Estimates, from a fitted model

# ML-estimated band gap [electron volts]; ML-estimated enthalpy of formation ΔH_f [eV/atom]
Ge2.88Si0.12Bi3O10.5 | 3.61 -1.65
Sr8.007Si2.043Bi7.949S0.1Se23.9 | 0.85 -1.08
InCu0.14Ag1.61Sb5.75Se11 | 0.90 -0.27
La2SnHfS6 | 1.35 -1.85
ORuC2 | 1.77 -0.23
Rb2La2TiO6 | 4.24 -3.15
EuBe0.06Mg1.94Bi2 | 0.26 -0.67
Cd0.9Zn0.1Te0.95Se0.05 | 1.53 -0.52
FeH8ZnC3PO6 | 3.05 -0.99
Cs2HgTe2 | 2.46 -0.89
Cs0.6K1.4CrO4 | 2.88 -2.10
Ge0.1Pb0.94Se0.9S0.06 | 0.29 -0.45
beryllium arsenide (Be3As2) | 1.33 -0.28
BaHgSiSe4 | 2.71 -1.06
Li0.2Ag0.8GaSe2 | 1.93 -0.61
Ce3Si2ClO8 | 3.65 -3.55
TlI0.99Br0.01 | 2.70 -0.65
K2HgSiSe4 | 2.47 -0.90
BaIn2SiS6 | 3.10 -1.19
La0.1Na0.3Y1.9O2.92 | 5.93 -3.71
GaTeS4 | 2.10 -0.37
K0.1Li0.9ZnN | 1.86 -0.45
CsCeSnSe4 | 1.88 -1.39
RbErBaSe3 | 2.96 -2.08
Rb2ZrSe3 | 1.77 -1.54
In9AgS14 | 1.99 -0.69
Na0.2Ag0.8Cl | 3.35 -0.92
CsSbP1.6As0.4S6 | 2.60 -0.58
Ag2S4SiHg | 2.20 -0.42
K0.15Ag4.85PS4Cl2 | 2.71 -0.43
Zn0.986Te0.755Sb0.2072Bi0.0518 | 1.34 -0.46
Ti0.2Ta1.8N3.03S0.12 | 1.63 -1.15